Estimated by a model fitted to DFT

Calculations on the +2 state of Mo interstitial in SiC (3C) with ML-estimated HSE06 yield a migration barrier of 2.64 eV. Calculations on the In interstitial carrying total charge +3 in ZrO2 (P42/nmc) (tetragonal) with surrogate HSE06 yield an energy barrier for diffusion (excluding formation) of 2.1 eV. Calculations on migration of interstitial palladium in Y2O3 (Ia-3) (bixbyite, charge +4) with surrogate HSE06 yield a migration barrier of 1.86 eV. Calculations on mobile interstitial C [0] in BeO (P63mc) (wurtzite) with estimated r2SCAN yield a hopping barrier for long-range diffusion of 1.7 eV.